amorphous Mo74Mg26 (at.%)
functional: ML-r²SCAN
remark: a learned potential made the glass; the modulus is about 15% above a fully relaxed glass's
E-modulus: 119 GPa

triclinic UH3La2O2Cl2 (P-1)
functional: ML-r2SCAN+rVV10 and HSE06
optical permittivity ε_opt: 5.29

BiGeTe3 (Pm)
functional: ML-HSE
estimated band gap Eg: 0.09 eV

orthorhombic HfNb2Sb (Cmcm)
functional: ML-r²SCAN
unscreened plasma frequency: 3.38 eV

crystalline Cu3Ni/amorphous HfSiO4, with 2 O/nm² at the interface
functional: ML-r²SCAN
remark: a learned potential made the glass; this method failed a lab check
effective gate work function φm,eff: 5.38 eV

P213 CoSi(100) on Pnma MoO3(100)
functional: ML-r2SCAN+rVV10 with HSE06 band edges
remark: this method failed a lab check
n-SBH: 0.28 eV

P-3m1 La2O2S(0001) on R-3m Bi2Se3(0001)
functional: ML-r2SCAN+rVV10 with HSE06 band edges
Ev(La2O2S) - Ev(Bi2Se3): 0.08 eV

1L-arsenene on a Cu(111) electrode
functional: ML-r2SCAN+rVV10
rigid work of separation: 1.22 J/m^2